Approximate values from a learned model for real and hypothetical materials

Formula  Functional  Remark  Effective workfunction Φ_eff [eV]
film of largely disordered Hf3V on a-Al2O3, interfacial oxygen 4.5 nm⁻²  ML-r2SCAN  a learned potential made the glass; this method failed a lab check  3.52
film of Cu3Ru on a-Al2O3  ML-r2SCAN  a learned potential made the glass; this method failed a lab check  4.15